Wherever a method is named below, the value is a machine-learned estimate of what it would give, not a calculation or measurement. Some random noise has been added.

Method: ML-predicted r2SCAN+rVV10; property: interfacial work of separation; structure: Sr(001) on Ti-ended TiB2(0001) (aluminium diboride structure) with N at 1.17 monolayer coverage between them (remark: this method has passed no lab check, and failed one on pairs that react); value: about 2.0 J/m².
With exchange and correlation described by ML-predicted r2SCAN, the relaxed work of separation (impurity left on the energetically preferred surface) for the Ag(111)-on-tetragonal zirconia-type ZrO2(001) interface carrying Cr at an areal density of 12.4 nm^-2 (remark: not checked against measurements) is 1.7 J/m2.
For the V(110)-on-LaInO3(100) (orthorhombic perovskite structure) interface carrying P at a coverage of 3/4 ML (remark: not checked against measurements), ML-predicted r2SCAN gives the relaxed separation work as 0.69 J/m2.
Applied to Ti-ended Ti5Si3(0001) (Mn5Si3 structure) coated with In(101), with Mg at a dose of 1.3e15 cm^-2 at the boundary (remark: not checked against measurements), ML-predicted r2SCAN gives the relaxed separation work (lower of the values for leaving the impurity on the film or on the substrate) as 1.26 J/m².
